Machine-learning estimates, not calculations

crystal, system, method, binding energy for (W_Hf–Cu_i)^+3 formed from W_Hf^+2 + Cu_i^+1 (positive = bound) [eV]
monoclinic HfO2, W–Cu defect pair (W_Hf–Cu_i), ML-predicted HSE06, -0.03